Estimates for ideal, clean interfaces

With ML-predicted r2SCAN+rVV10, we obtain for orthorhombic ZrPtGe(001) grown on monoclinic LaNbO4(22-1) (remark: this method failed a lab check: work of separation) a work of separation W_sep of 1.59 J/m^2.

With ML-predicted r2SCAN+rVV10, we obtain for cubic BAs(110) grown on orthorhombic LaScO3(001) a work of separation W_sep of 1.89 J/m^2.

Calculations on cubic YbIn(110) grown on cubic BaF2(110) with ML-predicted r2SCAN+rVV10 (remark: this method failed a lab check: work of separation) yield a work of separation W_sep of 0.8 J/m^2.

With ML-predicted r2SCAN+rVV10, we obtain for cubic Mo3Al2C(110) grown on cubic TmN(100) (remark: this method failed a lab check: work of separation) a work of separation W_sep of 2.65 J/m^2.

With ML-predicted r2SCAN+rVV10, we obtain for tetragonal K2HgO2(110) grown on hexagonal CdSe(10-10) a work of separation W_sep of 0.53 J/m^2.

With ML-predicted r2SCAN+rVV10, we obtain for tetragonal AgInSe2(110) grown on orthorhombic OsSb2(010) a work of separation W_sep of 1.05 J/m^2.

With ML-predicted r2SCAN+rVV10, we obtain for hexagonal TaGe2(10-10) grown on cubic V3Sb(110) a work of separation W_sep of 5.29 J/m^2.

With ML-predicted r2SCAN+rVV10, we obtain for cubic Nb3Te(111) grown on trigonal IrGe4(10-10) a work of separation W_sep of 3.46 J/m^2.

With ML-predicted r2SCAN+rVV10, we obtain for orthorhombic Ag3Sn(100) grown on monoclinic Ca3WO6(10-1) (remark: this method failed a lab check: work of separation) a work of separation W_sep of 0.79 J/m^2.

Calculations on monoclinic InNbO4(010) grown on orthorhombic Si2N2O(110) with ML-predicted r2SCAN+rVV10 yield a work of separation W_sep of 2.79 J/m^2.

Calculations on monoclinic MoO2(010) grown on cubic HfO2(111) with ML-predicted r2SCAN+rVV10 (remark: this method failed a lab check: work of separation) yield a work of separation W_sep of 1.55 J/m^2.

Calculations on Im-3m Fe(110) on Fm-3m KH(100) with ML-predicted r2SCAN+rVV10 (remark: this method failed a lab check: work of separation) yield a work of separation W_sep of 0.38 J/m^2.